Ga2 Pt1 Zr1 (Cmcm); ML-r2SCAN; interband ε2 (3 eV) 16
Al4 Se7 Zn1 (Pmn2<sub>1</sub>); ML-r2SCAN+rVV10 and r2SCAN; size of hydrostatic d 1.1 pC/N